Neural-network predictions (not first-principles results):

crystal	symmetry	functional	electron effective mass [m_e]
Cs2CdTiO4	I-4, no. 82	ML-r2SCAN	0.53
RaGdAgS3	C2/m	ML-r2SCAN+rVV10	0.48
Tl2VBr4Cl2	C2/m, no. 12	ML-r2SCAN+U+rVV10	2.64
RbAuF4	C2/c, no. 15	ML-r2SCAN	8.9
Ba3ZnSn2O6	P-3m1	ML-HSE06 with spin-orbit coupling where it matters, over all directions	0.60
Pb2MgC6O6N6	R-3	ML-r2SCAN	3.8
MgZnGeO3	P-1, no. 2	ML-r2SCAN	0.75
Sc16Ge15MoO56	R-3m, no. 166	ML-r2SCAN	8.0
Cs2Na4Ag3P3Se12	Cc, no. 9	ML-r2SCAN	0.82
LiYSnS3	R3m	ML-r2SCAN	0.68
C15H15N3O3S	P-1, no. 2	ML-r2SCAN+rVV10	7.9
Sr4Al6CrO16	I-4m2	ML-r2SCAN	13.6
LaMgSn2Te3Au	P2_1, no. 4	ML-r2SCAN+rVV10	0.40
Cs2IBr	R-3m	ML-r2SCAN+rVV10	0.39
Hf3PoCl7	P3m1, no. 156	ML-r2SCAN+rVV10	4.0
PuS2O9	P-1, no. 2	ML-r2SCAN	30
CuAlSn2P4	I-42m, no. 121	ML-r2SCAN+rVV10	0.228
YCdAsSe	C2, no. 5	ML-r2SCAN+rVV10	0.45
Cu2TiSe3	Cmc2_1, no. 36	ML-r2SCAN	1.25
Ni3Ti2W3O16	Cm, no. 8	ML-r2SCAN+U	3.1
Ac3SrGaS7	P6_3, no. 173	ML-r2SCAN	0.96
FeCrO4	Cmcm, no. 63	ML-r2SCAN+U	2.58
KCaBr2Cl	Cmcm	ML-r2SCAN+rVV10	0.66
In2Te3Se2	Cm, no. 8	ML-r2SCAN+rVV10	0.32